Estimates from a network trained on simulations (not simulated directly)

Q: What does ML-r2SCAN give for rhombohedral LaBeCdO₅ (R3m, #160)?
A: The E_f is -2.04 eV atom⁻¹.

Q: What does ML-r2SCAN give for orthorhombic Mg₂InSbN₄ (Pmn2₁, #31)?
A: The B0 is 132 GPa.